# Values estimated by a neural network for real and hypothetical materials

ML-r2SCAN meta-GGA run on Ti6Co7Ga16 [Fm-3m] finished: formation energy per atom = -0.33 eV atom⁻¹
ML-HSE06 hybrid DFT run on hexagonal CaCuAs [P6₃/mmc], selenium incorporated on the arsenic sublattice (remark: further charges may be stable) finished: charge-state transition level (-1/0) referenced to the VBM = 0.55 eV
ML-r2SCAN meta-GGA run on tetragonal IrCu₂Au [I4/mmm] finished: B_0 = 203 GPa
ML-r2SCAN meta-GGA run on LaScSe3 [Pnma] finished: r2SCAN electronic dielectric constant = 8.7